| formula | space group | system | method | ionization potential (IP) [eV] |
|---|---|---|---|---|
| sodium tungsten oxide Na$_4$WO$_5$ | No. 87 | (110)-oriented surface, from the bulk band edges | ML-DFT-r2SCAN | 4.68 |
| strontium calcium oxide SrCa$_2$O$_3$ | No. 70 | (103)-oriented surface, from the bulk band edges | ML-DFT-r2SCAN | 4.17 |
| In$_2$SbP(110) surface | No. 122 | from the bulk band edges | ML-r2SCAN+rVV10 | 5.01 |
| Ca3Si2As4 | P21/c | (010) surface, from the bulk band edges | ML-DFT-r2SCAN | 4.50 |
| barium chromium niobium oxide Ba$_2$CrNbO$_6$ | No. 225 | (110)-oriented surface, from the bulk band edges | ML-r2SCAN+U | 5.77 |
| barium yttrium copper sulfide Ba$_2$YCu$_5$S$_6$ | No. 12 | (10$\bar{1}$)-oriented surface, from the bulk band edges | ML-DFT-HSE06 | 4.65 |
| NiLa$_3$GeS$_7$(2$\bar{1}$1) surface | No. 1 | from the bulk band edges | ML-r2SCAN+rVV10 | 4.84 |
| cadmium lanthanum silver sulfide Cd$_2$LaAg$_5$S$_6$ | No. 12 | (31$\bar{1}$)-oriented surface, from the bulk band edges | ML-DFT-r2SCAN | 5.42 |
| strontium aluminum gallium oxide Sr$_2$AlGa$_2$O$_8$ | No. 160 | (11$\bar{2}$3)-oriented surface, from the bulk band edges | ML-r2SCAN+U | 5.84 |
| K$_2$SnS$_3$ (potassium trithiostannate) | No. 15 | (001)-oriented surface, from the bulk band edges | ML-DFT-r2SCAN | 5.47 |
| MnCo2O4 | Fd-3m | (210) surface, from the bulk band edges | ML-r2SCAN+U | 5.24 |
| CsScBr4 | Pnma | (100) surface, from the bulk band edges | ML-r2SCAN+U+rVV10 | 6.79 |
| potassium neptunium fluoride KNpF$_6$ | No. 225 | (110)-oriented surface, from the bulk band edges | ML-r2SCAN+rVV10 | 7.29 |
| SrFe2O4 | Fd-3m | (111) surface, from the bulk band edges | ML-r2SCAN+U | 3.33 |
| lead tin sulfide PbSnS$_3$ | No. 62 | (101)-oriented surface, from the bulk band edges | ML-r2SCAN+rVV10 | 5.46 |
| Li2Pb2US6 | C2/m | (001) surface, from the bulk band edges | ML-r2SCAN+rVV10 | 4.97 |
| potassium gadolinium niobium oxide K$_3$GdNb$_2$O$_8$ | No. 164 | (0001)-oriented surface, from the bulk band edges | ML-DFT-r2SCAN | 6.34 |
| barium yttrium lithium selenide BaYLiSe$_3$ | No. 63 | (061)-oriented surface, from the bulk band edges | ML-DFT-HSE06 | 5.14 |
| cesium tin bismuth oxide Cs$_4$SnBi$_6$O$_{13}$ | No. 2 | ($\bar{1}$21)-oriented surface, from the bulk band edges | ML-DFT-HSE06 | 4.91 |
| Ga$_7$H$_{14}$Ag$_2$N$_4$S$_2$(12$\bar{2}$) surface | No. 2 | from the bulk band edges | ML-r2SCAN+rVV10 | 5.26 |
| zirconium tin oxide Zr$_3$SnO$_8$ | No. 115 | (001)-oriented surface, from the bulk band edges | ML-DFT-r2SCAN | 8.07 |
| MoInCrKO$_8$(001) surface | No. 2 | from the bulk band edges | ML-DFT-HSE06 | 7.99 |
| RaS | Fm-3m | (210) surface, from the bulk band edges | ML-r2SCAN+rVV10 | 4.50 |
| lead bismuth aluminum sulfide Pb$_2$BiAlS$_5$ | No. 36 | (100)-oriented surface, from the bulk band edges | ML-DFT-HSE06 | 5.71 |